Approximate values: calculated results with some random noise added.

The ΔΦBn obtained with approximate r2SCAN (VASP, relaxed, force limit: 0.01, spin orbit: False) for the Sn-for-Si substitution at plane 4, site 1 (4-fold coordinated by Si) in a-Ni0.50Si0.50-on-Si contact sample 2 is -0.06 eV.
In the case of a crystalline CdTi gate electrode on Al2O3 (remark: a learned potential made the glass), the rigid work of separation from approximate r²SCAN is 2.76 J m-2.
The predicted p-type Schottky barrier height for the P63/mmc Ti2AlC (0001)/Fm-3m Be2C (111) interface (remark: this method failed a lab check: a barrier's change between two metals on one substrate), using approximate r2SCAN+rVV10 with HSE06 band edges, is 0.99 eV.
At the approximate r²SCAN level, the transition level ε(1-/2-) measured from the VBM for a vacancy of O next to a vacancy of O in cubic Sc2O3 (Ia-3) (remark: at or just beyond a band edge in HSE06) is 4.95 eV.
The approximate r²SCAN value of the partition energy in In0.25Ga0.75N relative to GaN for In0.25Ga0.75N on GaN(0001) with Cu incorporated interstitially at the interface (2.85×10¹⁴ per cm²) is about -0.49 eV.
The E_seg (bulk → site) obtained with approximate HSE06 + SOC for the C-on-Ge substitutional defect with 3 Ti and 3 Ge neighbours in the amorphous Ti0.50(Si,Ge)0.50 overlayer on Si0.5Ge0.5 (contact sample 2, site 1) is -0.2 eV.
For Hg in the Al matrix (T = 500 K), the GB segregation energy at the energetically preferred site expected from approximate r²SCAN is -0.60 eV.
According to approximate PBE0, the transition level ε(4-/5-) measured from the VBM for N on O's site next to W on Hf's site in HfZrO4 (Pc, an ordered alloy) (remark: some electrons of N_O–W_Hf(-4) may be the host's own; some electrons of N_O–W_Hf(-5) may be the host's own; N_O–W_Hf(-5) may not be converged; a level of N_O–W_Hf may be missing) equals about 6.1 eV.
